Wherever a method is named below, the value is a machine-learned estimate of what it would give, not a calculation or measurement. Some random noise has been added.

The short answer is that the ML-DFT-r2SCAN dopant segregation energy for beryllium on the Si sublattice at an interface site in the Pt/Si (110) stack (remark: an idealized interface) is -2.6 eV.
At the ML-DFT-r2SCAN level, the segregation energy (minimum dopant energy over interface sites minus its energy within the semiconductor) for an extra carbon atom between lattice sites where Pd2Ge meets Ge (111) (remark: an idealized interface) is about -1.75 eV.
[ML-DFT-r2SCAN] The interfacial dopant segregation energy for vanadium at an interstitial site located at the SiGe (110)/Cd boundary (remark: an idealized interface) is -0.9 eV.
For a single molybdenum interstitial at the buried interface of CoSi (FeSi type)-covered Si (110) (remark: an idealized interface), the ML-DFT-r2SCAN bulk-to-interface transfer energy (dopant energy at the best interface site minus that in the semiconductor) is about -2.12 eV.
The relaxed interfacial work of separation for the NiAl (110)-on-N-terminated ε-TaN-type TaN (11-21) interface carrying aluminum at a coverage of 0.42 ML (remark: not checked against measurements), according to ML-DFT-r2SCAN, is about 2.2 J m-2.
Entry for the Al (111)/SrF2 (110) interface with a sheet density of 4.3e14 silicon atoms per cm² (remark: this method failed a lab check: a work of adhesion's change between two substrates): ML-r2SCAN+rVV10 relaxed separation energy per unit area = 0.4 J m-2.
The ML-DFT-HSE06 prediction for the complex binding energy for neutral pair from neutral constituents (positive means attraction) of a W–Co defect pair (W_{Ge}–Co_{Si}) in zinc blende SiGe (ordered alloy) is about 1.3 eV.
ML-DFT-r2SCAN segregation energy (best interface site versus semiconductor bulk, negative values favour pile-up) for aluminum substituting for Si at the interface between ScP and Si (001) (remark: an idealized interface): -1.9 eV.
According to ML-DFT-HSE06, the binding energy (positive if they attract) (between neutral defects) for Zr on Si's site next to interstitial Hf in zinc-blende SiGe (F-43m, an ordered alloy) equals 2.10 eV.
If you need the binding energy (positive if they attract) (between neutral defects) for H on S's site next to interstitial Au in 2H-MoS2 (P63/mmc), ML-DFT-HSE06 gives about 1.71 eV.
With the ML-DFT-r2SCAN functional, the impurity-modified work of separation for Re (0001)/La2SiO5 (-101) with a sheet density of 1.2e15 fluorine atoms per cm² between film and substrate (remark: not checked against measurements) works out to 1.1 J m-2.
Result for a complex of one vacancy and three Al and one Bi on adjoining lattice sites in diamond cubic elemental silicon (Fd-3m, #227), ML-DFT-HSE06 level, total binding energy (neutral cluster relative to all its separate neutral parts, positive if bound): about 5.4 eV.
The ML-DFT-HSE06 prediction for the trap binding energy (last interstitial only, all species neutral, positive if trapped) of a complex of one vacancy and one Sn on adjoining lattice sites in α-Ge after capturing the Li_i defect is 0.8 eV.
